| compound | symmetry | system | method | remark | result |
|---|---|---|---|---|---|
| Al₄Ge₃ (aluminum germanide) | P4̄m2 | migration of the Al vacancy, path: the easiest | ML-r2SCAN on a learned potential's paths | - | migration barrier 0.53 eV |
| K₃Cu₃SiP | R3̄m | (011̄8) surface plane | an ML model of the study of adsorption in HSE06+D4 (starting from r2SCAN's structures) | - | adsorption energy E_ads of OH calculated using HSE06 with the D4 dispersion correction -1.30 eV |
| MgAl₂O₄ (110) (Fd3̄m) on top of Zn₃Mo₂O₉ (001) (P2₁/m) | - | - | ML-r2SCAN+rVV10 | this method failed a lab check | ideal work of separation (W_sep) 1.48 J/m2 |
| La₅Cu₃₀P₆Rh₄ | I4mm | - | ML-r2SCAN | - | formation energy from the elements -0.38 eV per atom |
| YMn₂GaZr₂N₆ | Cm | (010) surface plane | ML-r2SCAN | - | VBM depth below vacuum 3.66 eV |
| Ag₅Au₄Ba₂ intermetallic | P1̄ | (11̄2) surface plane | ML-r2SCAN | - | WF 3.29 eV |
| Li₄Hf₅O₁₂ (lithium hafnium oxide) | P1̄ | - | ML-HSE06 | - | predicted energy band gap 6.14 eV |
| PbSnO₃/YLuO₃ heterojunction, pseudomorphic on Ba₀.₅Pb₀.₅TiO₃(001) | - | - | an ML model of a dielectric-dependent hybrid+SOC | this method failed a lab check | CBO (second layer − the first layer) 3.34 eV |
| TiN (100) (Fm3̄m)/BaMoO₄ (001) (I4₁/a) interface | - | - | ML-r2SCAN+rVV10 with HSE06 band edges | this method failed a lab check | n-type SBH 0.50 eV |
| Sr₂IrLa intermetallic | R3m | - | ML-optB86b-vdW | - | predicted energy band gap 0.00 eV |
| Mg₂Pd₉Sn intermetallic | I4mm | - | ML-r2SCAN | - | unscreened plasma frequency 3.82 eV |
| Ba₂Nb₅O₉ (001) (P4/mmm) on top of ZnSb₂O₆ (100) (P4₂/mnm) | - | - | ML-r2SCAN+rVV10 | this method failed a lab check | ideal work of separation (W_sep) 2.17 J/m2 |
| bismuth magnesium titanate (Bi₂MgTiO₆) | Pc | - | ML-r2SCAN | - | static relative permittivity 49.1 |
| PtSr on amorphous Al2O3 with 7 O/nm² between them | - | - | ML-r2SCAN | a learned potential made the glass; this method failed a lab check | eWF 3.92 eV |
| Rh₄InGa₃ intermetallic | Imm2 | - | ML-r2SCAN, quasi-harmonic to first order | - | α_V/3 at 300 K (r2SCAN) 10.8 ppm/°C |
| Fe3Rh4Si | R-3m | (01-15) surface | ML-r2SCAN | - | surface energy per unit area 2.15 J/m2 |